Machine-learning estimates for materials that may not exist (not calculations).

A neutral Zn vacancy in cubic Zn2Si (space group Fm-3m) (Zn-rich) was studied in ML-r2SCAN meta-GGA, where its ΔE_f equals 0.20 eV.

Within ML-r2SCAN+rVV10 with HSE06 band edges, an orthorhombic Rb2PtS2(001)/cubic Ar(100) junction is found to have a valence-band offset (Rb2PtS2 minus Ar) of 7.04 eV.

Within ML-r2SCAN meta-GGA, a film of HfW2 on CdTe(001) is found to have a specific interfacial energy of 0.98 J/m².

Interstitial H in ZnSnO3 (space group R3c) was studied in ML-HSE06 hybrid DFT (remark: further charges may be stable), where its (+1/0) CTL above the VBM equals 3.16 eV.

The (01-12) surface of Sr2LaSbO6 (space group R-3) was studied in ML-r2SCAN meta-GGA, where its γ_surf equals 1.04 J/m².

a crystalline AuNi gate on HfO2, with 2 interfacial O atoms per nm² was studied in ML-r2SCAN meta-GGA (remark: a learned potential made the glass), where its rigid work of separation equals 1.80 J/m².

non-crystalline Ge0.64Al0.27Zr0.09OxNy (N/(N+O) = 0.09) was studied in ML-r2SCAN+rVV10 (remark: a learned potential made the glass), where its Young's modulus equals 89 GPa.

Within ML-r2SCAN meta-GGA, InVO4·H2O (space group P-1) is found to have a static dielectric constant κ of 8.7.

Within ML-r2SCAN+rVV10 with HSE06 band edges, I41/a CaMoO4(001) on Fd-3m Ca2Nb2O7(110) is found to have a valence-band offset (CaMoO4 minus Ca2Nb2O7) of -2.03 eV.

Within ML-r2SCAN+rVV10, Cs2VSe2O (space group C2/m) is found to have an estimated VBM–CBM gap of 1.14 eV.

Within ML-r2SCAN+rVV10 with HSE06 band edges, a F atom occupying a Se lattice site in triclinic AuGeSe3 (space group P-1) (in the growth that favours it most) (remark: further charges may be stable) is found to have a defect formation energy at mid-gap of 1.08 eV.

Within ML-r2SCAN+rVV10, Cs2PdI4 (space group I4/mmm) is found to have a m_h* of 2.78 m_0.